F4KRh (C2/c); ML-DD-r2SCANH with spin-orbit coupling; predicted band gap Eg: 5.01 eV
Cd5Te2Br3Cl3 (I213); ML-DD-r2SCANH with spin-orbit coupling; predicted band gap Eg: 3.63 eV
HLi3O8Te2 (Cc); ML-DFT-HSE06; predicted band gap Eg: 4.15 eV
Ca7Mg4VO12 (P3m1); ML-PBE0; predicted band gap Eg: 3.78 eV
CsSn2Cl5 (I4/mcm); ML-DFT-HSE06; predicted band gap Eg: 3.80 eV
C12H12Dy2P2O16 (P-1); ML-DFT-HSE06 (remark: 4f levels left out); predicted band gap Eg: 4.80 eV
AsBiIrO6 (P-31c); ML-DFT-HSE06; predicted band gap Eg: 0.99 eV
Cs2HfS2Se (Cmcm); ML-DFT-HSE06; predicted band gap Eg: 2.75 eV
AlO8Ti3 (Cm); ML-DFT-HSE06; predicted band gap Eg: 1.84 eV
H2O4SiSr (P212121); ML-DFT-HSE06; predicted band gap Eg: 6.82 eV
Na2Te2O5 (sodium ditellurite) (P21/m); ML-DFT-HSE06; predicted band gap Eg: 3.98 eV
La4Sb2SiSr2 (C2/m); ML-DFT-HSE06; predicted band gap Eg: 0.00 eV
F6Fr2RbY (Fm-3m); ML-DFT-HSE06; predicted band gap Eg: 8.00 eV
Mn2PdF8·6H2O (C2/c); ML-DFT-HSE06; predicted band gap Eg: 3.18 eV
BaCaGaO6Sb (R3); ML-DFT-HSE06; predicted band gap Eg: 3.37 eV
Cs2Se3Ti (C2/m); ML-DFT-HSE06; predicted band gap Eg: 2.33 eV
AsCsKLi (P21/m); ML-DFT-HSE06; predicted band gap Eg: 1.22 eV
CaGaMo2O8 (P-1); ML-DFT-HSE06; predicted band gap Eg: 1.62 eV
Cs3Ca2Cl7 (I4/mmm); ML-DD-r2SCANH with spin-orbit coupling; predicted band gap Eg: 8.74 eV
O6PbZr2 (C2/m); ML-DD-r2SCANH with spin-orbit coupling; predicted band gap Eg: 3.05 eV
C12H11CuIN3S2 (P-1); ML-DFT-HSE06; predicted band gap Eg: 2.67 eV
La4RuS2Se (P2/m); ML-DFT-HSE06; predicted band gap Eg: 0.00 eV
Se3SrTe (Pnma); ML-HSE06 with spin-orbit coupling; predicted band gap Eg: 1.29 eV
ordered Ti0.5Hf0.5O2 (Cmm2); ML-DD-RSH-CAM; predicted band gap Eg: 4.97 eV
BaAg2Se2 (I4/mmm); ML-DFT-HSE06; predicted band gap Eg: 1.46 eV
O15P2S4 (P1); ML-DFT-HSE06; predicted band gap Eg: 5.85 eV
Li5P3Si (P21/c); ML-DFT-HSE06; predicted band gap Eg: 1.93 eV
cubic perovskite potassium trichlorostannate; ML-DFT-HSE06; predicted band gap Eg: 1.34 eV
La11Pt2Ge17S48 (P1); ML-DFT-HSE06; predicted band gap Eg: 1.12 eV
AgCl9Cs3Mn2 (P-3m1); ML-DFT-HSE06; predicted band gap Eg: 0.00 eV
Ag3Zn2TaO6 (C2/m); ML-evGW0; predicted band gap Eg: 2.71 eV
SrOs2O8 (C2/m); ML-DFT-HSE06; predicted band gap Eg: 0.76 eV